{"compound": "Li2In4AgBO12", "space_group": "R3", "method": "ML-HSE06", "estimated minimum direct band gap [eV]": 2.09}
{"compound": "CaAs2S4", "space_group": "R-3m", "method": "ML-HSE06+D3", "estimated minimum direct band gap [eV]": 1.50}
{"compound": "Ni2BHf2N5", "space_group": "Cm", "method": "ML-r²SCAN", "estimated minimum direct band gap [eV]": 0.64}
{"compound": "tin gold oxide SnAu2O5", "space_group": "P63mc", "method": "ML-r²SCAN+rVV10", "estimated minimum direct band gap [eV]": 1.43}